Crystal; Space group; System; Method; Remark; Result
barium yttrium nickel phosphide (BaYNi2P2); P-3m1; -; ML-r²SCAN; -; predicted band gap E_g 0.00 eV
a-Ga0.17Zn0.06Te0.77; -; -; ML-r2SCAN+rVV10; a learned potential made the glass; formation energy E_f -0.11 eV per atom
Ca2BiO2(AsO4); Cmc21; F on O's site; ML-DD-RSH-CAM; further charges may be stable; E(1+/0) - E_VBM 4.47 eV
manganese nickel zinc nitride (Mn2NiZnN); P4/mmm; -; ML-r²SCAN; -; Drude plasma energy ħΩ_p 3.00 eV
double-layer NbReTe4; -; -; ML-r2SCAN+rVV10; this method failed a lab check; interlayer separation energy 0.347 J/m²
gadolinium yttrium lead oxide (Gd3YPb2O10); I-42m; -; ML-r2SCAN and HSE06; -; high-frequency relative permittivity 4.50
a-Ta0.43Nb0.32La0.25O2.25; -; -; ML-r2SCAN with HSE06's shift; "a learned potential made the glass; this method failed a lab check"; predicted Tauc band gap 4.54 eV
amorphous Ge12As10Se78; -; -; ML-r2SCAN+D3; a learned potential made the glass; energy of formation -0.04 eV per atom